# Neural-network predictions for materials that may not exist

We ran ML-HSE06 on YBO3 (Iba2) and found that its estimated band-gap energy is 6.51 eV. When a (10-1)-oriented surface of Be3MoN4 (P-1) is calculated with ML-PBEsol, the VBM depth below vacuum is 5.61 eV.